At the ML-hybrid DFT (HSE06) level, a H substitutional on S (HS) in CuHg<sub>2</sub>GaS<sub>4</sub> (I-4) (remark: further charges may be stable) shows a transition level below conduction band (0/-1) of 0.04 eV.

At the ML-DFT (r2SCAN) level, Lu<sub>15</sub>ScO<sub>16</sub>Se<sub>8</sub> (Cm) shows a Young's modulus of 149 GPa.

At the ML-DFT (r2SCAN) level, Sc3In2GaH9Ir5 (P-3m1) shows an absorption of a small sphere in water (400 to 700 nm) of 16.3 μm²/μm³.

According to ML-r2SCAN shifted to the HSE06 gap, RbGa<sub>2</sub>F<sub>7</sub> (P2/m) has a birefringence at 589 nm of 0.0094.

According to ML-DFT (r2SCAN), Y<sub>2</sub>ScAgN (P4/mmm) has a density of 5.58 g/cm³.

According to ML-DFT (r2SCAN), BaMg(SeO4)2 (Pmc21) (at 300 K) has a frequency below which heat is carried (50%) of 49.2 cm-1.

At the ML-r2SCAN with HSE06 band edges level, a C substitutional on Si (CSi) in Sr<sub>2</sub>TiSnSi<sub>2</sub>O<sub>10</sub> (P-1) (growth conditions most conducive to defect formation) (remark: further charges may be stable) shows a formation energy with Fermi level at valence band top (charge +2) of -0.54 eV.

At the ML-hybrid DFT (HSE06) level, CuCo<sub>2</sub>(PO<sub>4</sub>)<sub>2</sub> (P-1) shows a birefringence of 0.111.